SrCaLaFeO6 (010) surface in Pc by ML-r2SCAN meta-GGA → surface energy 1.10 J/m2
Sc4SiC2S (11-24) surface in P-6m2 by ML-r2SCAN meta-GGA → surface energy 1.38 J/m2